Surrogate-model predictions

NdPt2 (110) [Fd-3m]/NiAl (110) [Pm-3m] interface
functional: estimated r²SCAN+rVV10
work of separation: 2.98 J/m²

V (110) [Im-3m]/Ta2O5 (100) [C2/c] interface
functional: estimated r²SCAN+rVV10
remark: this method failed a lab check: work of separation
work of separation: 2.75 J/m²

F-43m TbNiSb(110) on F-43m CdTe(110)
functional: estimated r²SCAN+rVV10
work of separation: 1.35 J/m²

Fm-3m YH2(111) on P6/mmm YCu5(0001)
functional: estimated r²SCAN+rVV10
work of separation: 1.95 J/m²

Ta2C (0001) [P-3m1]/TiAlN2 (001) [P4/mmm] [rock salt (100)] interface
functional: estimated r²SCAN+rVV10
work of separation: 3.04 J/m²

HoTl (110) [Pm-3m]/TaN (10-11) [P-62m] interface
functional: estimated r²SCAN+rVV10
work of separation: 2.68 J/m²

LiZn (111) [Fd-3m]/Ti5Si3 (0001) [P6_3/mcm] interface
functional: estimated r²SCAN+rVV10
work of separation: 2.62 J/m²

Pm-3m BaZrO3(100) on P4/nmm BiOF(001)
functional: estimated r²SCAN+rVV10
work of separation: 0.83 J/m²